Surrogate-model predictions

ML-predicted r2SCAN+rVV10 gives ScSi(010) grown on TiP2S6(100) (remark: this method failed a lab check: work of separation) an ideal work of separation of 1.35 J/m2.
ML-predicted r2SCAN+rVV10 gives La10Si8O3(10-10) grown on ZrTe(10-11) an ideal work of separation of 1.78 J/m2.
ML-predicted r2SCAN+rVV10 predicts that IrGe(001) grown on SrMg(100) has an ideal work of separation of 2.79 J/m2.
ML-predicted r2SCAN+rVV10 gives Co2B(101) grown on CoB(210) an ideal work of separation of 4.32 J/m2.